* Ia-3 AgSbF6(110) on Fm-3m Rb2O(110), fit 2: ML-r2SCAN+rVV10 with HSE06 band edges valence offset (film less substrate) -2.7 eV
* Ca2SnO4(101) (Pbam) on SiO2(01-11) (P3221): ML-r2SCAN+rVV10 with HSE06 band edges valence offset (film less substrate) 1.7 eV
* RbLaO2(0001) (R-3m) on RaF2(111) (Fm-3m): ML-r2SCAN+rVV10 with HSE06 band edges valence offset (film less substrate) 6.1 eV
* SrMg2As2(0001) (P-3m1) on GaAs(111)A (F-43m), lattice match 2: ML-r2SCAN+rVV10 with HSE06 band edges valence offset (film less substrate) -0.6 eV